Machine-learning estimates, not calculations

Compound & Functional & Remark & Result \\
\hline
Pt₃Sn(111)/FeSi-structured cobalt monosilicide (001) stack & surrogate r2SCAN+rVV10 & this method has passed no lab check, and failed one on pairs that react & interface separation energy 3.29 J/m² \\
SrGa₄(101)/tantalum diboride (101̄1) interface & surrogate r2SCAN+rVV10 & - & work of separation per unit area 2.15 J/m² \\
hafnium monosilicide (210)/Nb₃Se₄(101̄0) interface & surrogate r2SCAN+rVV10 & - & work of separation per unit area 1.48 J/m² \\
hafnium dihydride (101)/bismuth sulfide (100) interface & surrogate r2SCAN+rVV10 & this method failed a lab check: work of separation & work of separation per unit area 0.99 J/m² \\
cobalt aluminide (110)/trigonal silica(101̄1) interface & surrogate r2SCAN+rVV10 & this method failed a lab check: work of separation & work of separation per unit area 2.33 J/m² \\
indium monosulfide (101)/4H silicon carbide (0001)B interface & surrogate r2SCAN+rVV10 & - & work of separation per unit area 1.74 J/m² \\
platinum silicide (100)/bismuth selenide (0001) interface & surrogate r2SCAN+rVV10 & this method failed a lab check: work of separation & work of separation per unit area 0.55 J/m² \\
barium orthostannate (001)/RuAl₂(001) interface & surrogate r2SCAN+rVV10 & - & work of separation per unit area 0.88 J/m² \\
trichromium silicide (110)/hafnium digermanide (010) interface & surrogate r2SCAN+rVV10 & - & work of separation per unit area 4.32 J/m² \\
rhodium(111)/C40-structured tantalum disilicide (101̄1) stack & surrogate r2SCAN+rVV10 & this method has passed no lab check, and failed one on pairs that react & interface separation energy 4.75 J/m² \\
magnesium oxide (100)/Sr₃P₄(010) interface & surrogate r2SCAN+rVV10 & - & work of separation per unit area 0.45 J/m² \\
MgAg(100)/cubic cadmium sulfide (100) interface & surrogate r2SCAN+rVV10 & this method failed a lab check: work of separation & work of separation per unit area 1.52 J/m² \\
strontium metavanadate (001)/hexagonal molybdenum ditelluride (0001) interface & surrogate r2SCAN+rVV10 & - & work of separation per unit area 0.28 J/m² \\
silver(100)/sodium hydride (100) interface & surrogate r2SCAN+rVV10 & this method failed a lab check: work of separation & work of separation per unit area 0.71 J/m² \\
P63/mcm Ti5Si3(10-11) on P63/mmc PdTe(0001) & surrogate r2SCAN+rVV10 & - & work of separation per unit area 3.71 J/m² \\
Ca₃SiO(110)/thulium oxysulfide (0001) interface & surrogate r2SCAN+rVV10 & - & work of separation per unit area 1.35 J/m² \\
vanadium(110)/zircon-structured hafnium silicate (100) stack & surrogate r2SCAN+rVV10 & this method failed a lab check: a work of adhesion's change between two substrates & interface separation energy 1.68 J/m² \\
Ni(001) on Ta2C(0001) (anti-CdI2 structure) & surrogate r2SCAN+rVV10 & this method has passed no lab check, and failed one on pairs that react & interface separation energy 5.67 J/m² \\
neodymium monosulfide (100)/rubidium azide (001) interface & surrogate r2SCAN+rVV10 & this method failed a lab check: work of separation & work of separation per unit area 0.68 J/m² \\
Pm-3m ZrIr3(111) on P-6m2 WC(10-10) & surrogate r2SCAN+rVV10 & - & work of separation per unit area 4.95 J/m² \\
zinc(0001)/Mo-terminated A15-structured trimolybdenum silicide (001) stack & surrogate r2SCAN+rVV10 & this method has passed no lab check, and failed one on pairs that react & interface separation energy 2.98 J/m² \\
I4/mmm Sr2ZnN2(001) on Fm-3m KF(100) & surrogate r2SCAN+rVV10 & - & work of separation per unit area 0.89 J/m² \\
zinc(0001)/tin(110) interface & surrogate r2SCAN+rVV10 & - & work of separation per unit area 0.98 J/m² \\
LaZn₅(0001)/dysprosium dihydride (110) interface & surrogate r2SCAN+rVV10 & - & work of separation per unit area 1.67 J/m² \\
F-43m CdSe(110) on I4/mcm Ba3SiO5(112) & surrogate r2SCAN+rVV10 & - & work of separation per unit area 0.68 J/m² \\
niobium phosphide (103)/silicon(111) interface & surrogate r2SCAN+rVV10 & this method failed a lab check: work of separation & work of separation per unit area 2.22 J/m² \\
Fm-3m Yb(111) on P-3m1 CaMg2Bi2(0001) & surrogate r2SCAN+rVV10 & this method failed a lab check: work of separation & work of separation per unit area 1.15 J/m² \\
cerium(111)/fluorite-structured calcium fluoride (111) stack & surrogate r2SCAN+rVV10 & this method failed a lab check: a work of adhesion's change between two substrates & interface separation energy 0.66 J/m² \\
Fm-3m ScS(100) on Fm-3m LaMg3(100) & surrogate r2SCAN+rVV10 & - & work of separation per unit area 1.16 J/m² \\
NbPd₃(101)/lanthanum copper oxyselenide (100) interface & surrogate r2SCAN+rVV10 & this method failed a lab check: work of separation & work of separation per unit area 2.79 J/m² \\
P63/mmc TaS2(0001) on Fm-3m Rb2PbCl6(111) & surrogate r2SCAN+rVV10 & this method failed a lab check: work of separation & work of separation per unit area 0.22 J/m² \\
cerium(001)/anti-CdI2-structured diniobium carbide (011̄1) stack & surrogate r2SCAN+rVV10 & this method has passed no lab check, and failed one on pairs that react & interface separation energy 3 J/m² \\